Q: What does ML-r2SCAN+rVV10 give for Rb2HfCd5P2SI8 (space group P1)?
A: The electron effective mass m* is 0.66 m0.